Compound	Theory	Remark	Change in threshold voltage [V]
a-SiO₂/a-HfO₂ (oxide layer: 75% Po + 25% Bi)	ML-DFT-r2SCAN	a learned potential made the glass; this method failed a lab check; the HfO2 is largely crystalline	-0.821
amorphous SiO2/HfO2 with an oxide layer of 75% Be and 25% Rb	ML-DFT-r2SCAN	a learned potential made the glass; this method failed a lab check; the HfO2 is largely crystalline	-0.564